These calculated values have been blurred a little, so none is exact.

If approximate r2SCAN (VASP, relaxed) is used for the Sn-on-Si substitution with 6 Ti and 2 Si neighbours in the film of the a-Ti0.50Si0.50-on-Si contact (site 5, sample 7), the resulting change in n-type Schottky barrier height is about 0.0 eV.
For In for Si in plane 1 (site 1, with 1 Ti, 1 Ge and 3 Si as neighbours) at a contact of amorphous Ti0.50(Si,Ge)0.50 on Si0.5Ge0.5, sample 17, the change in n-type Schottky barrier height expected from approximate HSE06 + SOC is 0.08 eV.
If you need the change in n-type Schottky barrier height for In substituting for Si in plane 5 (site 4, 4 Si neighbors) at the a-Ti0.33Si0.67/Si interface, sample 4, approximate r2SCAN (VASP, relaxed) gives 0.78 eV.
Within approximate HSE06 + SOC (Ansatz), the change in n-type Schottky barrier height for B substituting for Si in plane 2 (site 2, 4 Si neighbors) at the a-Ti0.50Si0.50/Si interface, sample 10 comes to about 0.53 eV.
What does approximate r2SCAN (VASP, relaxed) give for the change in n-type Schottky barrier height of wide sample 7 of the Si0.5Ge0.5/amorphous Ti0.50(Si,Ge)0.50 interface with Ga in place of Si at site 1 of layer 2 (surrounded by 2 Ge and 2 Si)? 0.19 eV.
For the change in n-type Schottky barrier height of Ga for Si in the film (site 5, with 5 Ti and 3 Si as neighbours) at a contact of amorphous Ti0.50Si0.50 on Si, sample 1, approximate HSE06 + SOC yields -0.04 eV.
For S substituting for Si in atomic plane 2 of the interface between amorphous Ti0.50(Si,Ge)0.50 and Si0.5Ge0.5 (site 1, coordinated by 3 Ge and 1 Si, sample 11), the approximate r2SCAN (Ansatz, unrelaxed) change in n-type Schottky barrier height is -0.82 eV.
What does approximate r2SCAN (VASP, relaxed, force limit: 0.01) give for the change in n-type Schottky barrier height of B substituting for Si in atomic plane 4 of the interface between amorphous Ti0.33(Si,Ge)0.67 and Si0.5Ge0.5 (site 2, coordinated by 3 Ge and 1 Si, sample 4)? about 0.77 eV.
The short answer is that the approximate HSE06 + SOC change in n-type Schottky barrier height for B for Si in the film (site 4, with 3 Ti, 1 Ge and 2 Si as neighbours) at a contact of amorphous Ti0.50(Si,Ge)0.50 on Si0.5Ge0.5, wide sample 9 is 0.04 eV.
In the case of phosphorus incorporated on the silicon site surrounded by 3 Ni, 2 Ge and 1 Si (plane 1, site 3) in sample 3 of Si0.5Ge0.5 contacted with amorphous Ni0.50(Si,Ge)0.50, the change in n-type Schottky barrier height from approximate HSE06 (VASP, unrelaxed) is about -0.1 eV.
The change in n-type Schottky barrier height for Sn for Si in plane 1 (site 1, with 2 Ti and 5 Si as neighbours) at a contact of amorphous Ti0.62Si0.38 on Si, sample 2, according to approximate r2SCAN (VASP, relaxed, k points: 4, spin orbit: False), is about -0.2 eV.
The change in n-type Schottky barrier height for an amorphous Mo0.33Si0.67 contact on Si (sample 3) with In at void site 2 of the film, next to 1 Mo and 7 Si atoms, according to approximate HSE06 + SOC, is about -0.11 eV.
Estimated change in n-type Schottky barrier height for the antimony dopant replacing germanium at site 7 of plane 2, next to 1 Ti, 2 Ge and 1 Si atoms, in an amorphous Ti0.50(Si,Ge)0.50 contact to Si0.5Ge0.5 (wide sample 9) (approximate r2SCAN (VASP, relaxed)): -0.26 eV.
